Learned estimates of DFT results for known or invented materials

amorphous Hf85Sr15 oxynitride with 26% N by ML-r2SCAN+rVV10 (remark: a learned potential made the glass) → energy of formation -3.14 eV atom⁻¹
non-crystalline MgO-ZrO$_2$-HfO$_2$ (24 mol% ZrO$_2$ and 22 mol% HfO$_2$, balance MgO) by ML-r2SCAN+rVV10 (remark: a learned potential made the glass) → energy of formation -3.34 eV atom⁻¹
non-crystalline Te$_{53}$Al$_{25}$P$_{14}$S$_8$ by ML-r2SCAN+rVV10 (remark: a learned potential made the glass) → energy of formation -0.27 eV atom⁻¹
non-crystalline Se$_{59}$As$_{26}$Sb$_{15}$ by ML-r2SCAN+rVV10 (remark: a learned potential made the glass) → energy of formation -0.08 eV atom⁻¹
a-Fe$_{68}$P$_{19}$Mo$_9$C$_4$ by ML-r²SCAN (remark: a learned potential made the glass) → energy of formation -0.04 eV atom⁻¹
a-Co$_{85}$Hf$_{11}$Fe$_4$ by ML-r²SCAN (remark: a learned potential made the glass) → energy of formation 0.01 eV atom⁻¹
a-Ni$_{78}$P$_{14}$B$_8$ by ML-r²SCAN (remark: a learned potential made the glass) → energy of formation -0.20 eV atom⁻¹
amorphous Hf64Ta26Ti10 oxide by ML-r2SCAN+rVV10 (remark: a learned potential made the glass) → energy of formation -3.49 eV atom⁻¹